Please note that all values here are machine-learned estimates of the indicated method's results, not actual calculations or measurements. Some random noise has been added.

Evaluating the pair binding strength (energy by which the neutral pair lies below its separate neutral constituents) for the first-neighbour pair formed by C on the O sublattice and the H-on-O substitution in rutile SnO2 with estimated HSE06 gives 0.4 eV.
For a defect pair in monolayer WS2 with F on the S sublattice next to Br on the S sublattice, estimated HSE06 gives the pair stabilization energy (energy saved by combining two neutral defects into a neutral complex) as 1.0 eV.
The predicted binding energy (neutral pair relative to its separate neutral parts, positive if bound) for a single Zr interstitial with the Ag_B substitutional defect as its nearest neighbour in zinc-blende BAs, using estimated HSE06, is about 2.76 eV.
For reference, the estimated HSE06 defect-pair binding energy for the nearest-neighbour configuration of an extra N atom between lattice sites and Bi on the As sublattice in GaAs (F-43m) (remark: all defects neutral) is about 0.39 eV.
With estimated HSE06, the defect-pair binding energy for interstitial F in the first coordination shell of the V_B defect in BN (P63/mmc) (remark: all defects neutral) is about 3.59 eV.
We report the estimated r2SCAN segregation energy per dopant atom for As on a host lattice site sitting between the TiC film and the Ge(111) surface (remark: an idealized interface) as -1.5 eV.
The table lists the estimated HSE06 pairwise binding energy for the vanadium interstitial as a nearest neighbour of substitutional Ru in Ge (remark: all defects neutral) as 1.66 eV.
For reference, the estimated HSE06 defect binding energy (pair and separate parts all uncharged, positive means bound) for SiC (P63mc) containing a single Sb atom replacing C and one Pd atom in an interstitial position as nearest neighbours is 1.4 eV.
The estimated HSE06 number for the incremental binding energy (separate cluster and interstitial minus the combined complex, all neutral) of one Pt atom in an interstitial position attached to the PV cluster in Ge (Fd-3m) is 4.1 eV.
Property: pair binding strength (energy by which the neutral pair lies below its separate neutral constituents); system: a complex of F on the Ge sublattice and the Fe_i defect at nearest-neighbour separation in SiGe; estimated HSE06 value: about 2.3 eV.
Result for a substitutional Be atom and a single Sr atom replacing Si in adjacent positions in the silicon lattice (remark: all defects neutral), estimated HSE06 level, binding energy: 2.36 eV.
Turning to Cd(0001) on B-ended Mo2B(001) (CuAl2 structure) with C at a coverage of 0.87 ML where the two meet (remark: this method has passed no lab check, and failed one on pairs that react), the estimated r2SCAN+rVV10 relaxed interfacial work of separation amounts to 0.9 J/m².
Estimated HSE06 neutral complex binding energy for La occupying one Ge site immediately neighbouring the Ag interstitial in Ge (Fd-3m): 1.8 eV.
At the estimated HSE06 level, the binding energy (energy released when two neutral defects form a neutral pair) for a complex of Pt at an interstitial site and a single Se atom replacing N at nearest-neighbour separation in cubic BN is 1.6 eV.
Estimated r2SCAN puts the minimum segregation energy (interface minus semiconductor interior, at the most favourable site) for substitutional S on the Si site at an interface site in the LaRh2/SiGe(001) stack (remark: an idealized interface) at -2.9 eV.
